# Learned estimates of DFT results for known or invented materials

crystal, theory, remark, result
NaSbO3/KTa0.25Nb0.75O3 heterojunction on a (001) K0.5Na0.5NbO3 substrate, an ML model of a dielectric-dependent hybrid + spin-orbit coupling, this method failed a lab check, valence band lineup (NaSbO3 measured from KTa0.25Nb0.75O3) -0.6 eV
KTa0.25Sb0.75O3/CaTiO3 heterojunction on a (001) LaAlO3 substrate, an ML model of a dielectric-dependent hybrid + spin-orbit coupling, this method failed a lab check, valence band lineup (KTa0.25Sb0.75O3 measured from CaTiO3) -0.8 eV
β-Al0.25In0.5Ga1.25O3/β-Al1.25In0.5Ga0.25O3 heterojunction on a (001) β-Al1.25Ga0.75O3 substrate, an ML model of a dielectric-dependent hybrid + spin-orbit coupling, this method failed a lab check, valence band lineup (β-Al0.25In0.5Ga1.25O3 measured from β-Al1.25In0.5Ga0.25O3) 0.3 eV
K0.5Ag0.5NbO3/AgNbO3 heterojunction on a (001) SrTiO3 substrate, an ML model of a dielectric-dependent hybrid + spin-orbit coupling, this method failed a lab check, valence band lineup (K0.5Ag0.5NbO3 measured from AgNbO3) -0.4 eV
LaGa0.75Lu0.25O3/LaAl0.5Sc0.5O3 heterojunction on a (001) KNbO3 substrate, an ML model of a dielectric-dependent hybrid + spin-orbit coupling, this method failed a lab check, valence band lineup (LaGa0.75Lu0.25O3 measured from LaAl0.5Sc0.5O3) 0.1 eV
BiScO3/La0.5Bi0.5ScO3 on LaScO3(001), an ML model of a dielectric-dependent hybrid + spin-orbit coupling, this method failed a lab check, valence band lineup (BiScO3 measured from La0.5Bi0.5ScO3) 0.1 eV
PbTiO3/LaScO3 heterojunction on a (001) KTaO3 substrate, an ML model of a dielectric-dependent hybrid + spin-orbit coupling, this method failed a lab check, valence band lineup (PbTiO3 measured from LaScO3) 1.0 eV
Y0.5Bi0.5InO3/Ca0.5Pb0.5Zr0.5Hf0.5O3 heterojunction on a (001) YInO3 substrate, an ML model of a dielectric-dependent hybrid + spin-orbit coupling, this method failed a lab check, valence band lineup (Y0.5Bi0.5InO3 measured from Ca0.5Pb0.5Zr0.5Hf0.5O3) -0.1 eV
BiGaO3/Ba0.5Sr0.5TiO3 heterojunction on a (001) LaAl0.25Sc0.75O3 substrate, an ML model of a dielectric-dependent hybrid + spin-orbit coupling, this method failed a lab check, valence band lineup (BiGaO3 measured from Ba0.5Sr0.5TiO3) 0.6 eV
β-Al0.75Ga1.25O3/β-Al1.25In0.25Ga0.5O3 on β-Al0.5Ga1.5O3(−201), an ML model of a dielectric-dependent hybrid + spin-orbit coupling, this method failed a lab check, valence band lineup (β-Al0.75Ga1.25O3 measured from β-Al1.25In0.25Ga0.5O3) 0.0 eV
Sr0.5Pb0.5HfO3/SrHf0.25Sn0.75O3 heterojunction on a (001) BaTiO3 substrate, an ML model of a dielectric-dependent hybrid + spin-orbit coupling, this method failed a lab check, valence band lineup (Sr0.5Pb0.5HfO3 measured from SrHf0.25Sn0.75O3) 1.4 eV
β-Al0.75In0.25GaO3/β-Al1.25In0.25Ga0.5O3 heterojunction on a (010) β-Ga2O3 substrate, an ML model of a dielectric-dependent hybrid + spin-orbit coupling, this method failed a lab check, valence band lineup (β-Al0.75In0.25GaO3 measured from β-Al1.25In0.25Ga0.5O3) 0.2 eV